orthorhombic Cr2Ni in Cmme / ML-r2SCAN / E_f 0.09 eV per atom
Rb2AgNbS4 in Fddd, Gd on Rb's site / ML-r2SCAN+rVV10 with HSE06 band edges (remark: further charges may be stable; 4f levels left out) / (+1/0) CTL above the VBM 2.19 eV
β-Al1.25In0.25Ga0.5O3/β-Al0.5In0.25Ga1.25O3, (010) orientation, at the in-plane lattice constant of β-Ga2O3 / an ML model of a dielectric-dependent hybrid + spin-orbit coupling (remark: this method failed a lab check) / CBO (β-Al0.5In0.25Ga1.25O3 − β-Al1.25In0.25Ga0.5O3) -0.52 eV
Sr2Ca10Mg3Sb5As5 in P-31m / ML-r2SCAN+rVV10 / electron effective mass 0.53 m_e
monoclinic CaP2O6 in Cc, N at the O position (N_O) / ML-HSE06 (remark: further charges may be stable) / (0/-1) CTL above the VBM 2.46 eV
film of Zr0.9Sr0.1O1.9 on 4H-SiC / ML-r2SCAN with hybrid band edges (remark: a learned potential made the glass; this method failed a lab check) / CBO (Zr0.9Sr0.1O1.9 − 4H-SiC) 0.33 eV
trigonal Sc18Mo2TeO36 in P-3 / ML-r2SCAN / hole effective mass 7.3 m_e
Si0.5625Ge0.3125Sn0.125/SiSn (3.125% Sn), (001) orientation, at the in-plane lattice constant of Si0.25Ge0.75 / ML-HSE06 + spin-orbit coupling (remark: this method failed a lab check) / CBO (Si0.96875Sn0.03125 − Si0.5625Ge0.3125Sn0.125) -0.45 eV
orthorhombic Ca3Ta2O8 in Cmce, Ca–Ta antisite pair, charge: 0 / ML-r2SCAN / formation energy of a close antisite pair 3.92 eV
Ta2N3Rh in P63/mmc / ML-r2SCAN / elastic shear modulus 160 GPa
triclinic C4H12O6P2 in P-1 / ML-r2SCAN / elastic shear modulus 9.2 GPa
R-3 TiNb3O6(10-11) on Pmmn Cu3Al(100) / ML-r2SCAN+rVV10 (remark: this method failed a lab check) / W_sep 1.36 J/m^2
AlGaAs (62.5% Al)/AlGaAs (43.75% Al), (001) orientation, at the in-plane lattice constant of GaP / ML-HSE06 + spin-orbit coupling (remark: this method failed a lab check) / VBO (Al0.625Ga0.375As − Al0.4375Ga0.5625As) -0.11 eV
tetragonal BaRaCaH2S2 in I4mm, (110)-oriented surface / ML-r2SCAN / ionization energy 4.72 eV
monoclinic TaGeAs in C2/m, (001)-oriented surface / ML-r2SCAN+rVV10 / vacuum work function 5.20 eV
monoclinic Hf5C4S in Cm / ML-r2SCAN+rVV10 / estimated electronic band gap 0.00 eV
In0.625Al0.25Ga0.125P/InAlAs (25% In), (001) orientation, at the in-plane lattice constant of In0.5625Al0.4375As / ML-HSE06 + spin-orbit coupling (remark: this method failed a lab check) / CBO (In0.25Al0.75As − In0.625Al0.25Ga0.125P) 0.18 eV
monoclinic RaZrMnSe4 in C2/c / ML-r2SCAN+rVV10 / bulk modulus B0 42.8 GPa
KCuZnTiSe3O in P1, Cl on O's site / an ML model of the study of a defect (r2SCAN, against HSE06's band edges, with one trapped carrier's self-interaction removed) (remark: further charges may be stable) / ΔHf of the defect at EF = E_VBM + Eg/2 in its most favorable growth limit 1.75 eV
monoclinic KLa5V2O13 in C2/m, temperature: 300 / ML-r2SCAN / isotopically pure average lattice thermal conductivity at 300 K (r2SCAN, BTE) 2.07 W/(m K)
tetragonal V2NiGe in P4/mmm / ML-r2SCAN / bulk resistivity at room temperature 29.4 micro-ohm cm
amorphous Si45Y32Ti13Al10 oxide / ML-r2SCAN with HSE06's shift (remark: a learned potential made the glass; this method failed a lab check) / estimated optical band gap Eg from the Tauc plot 4.55 eV
AuZn(111) grown on NiSi(111) / ML-r2SCAN+rVV10 (remark: this method failed a lab check) / W_sep 2.89 J/m^2
cubic BAs in F-43m, Al interstitial (Al_i), in the growth that favours it most / ML-r2SCAN with HSE06 band edges (remark: further charges may be stable) / defect formation enthalpy with the Fermi energy at midgap 6.55 eV